Machine-learning estimates for materials that may not exist (not simulated directly).

Within ML-r2SCAN meta-GGA, Ta2V3Mn [P63/mmc] is found to have a min. plasma freq. of 2.97 eV.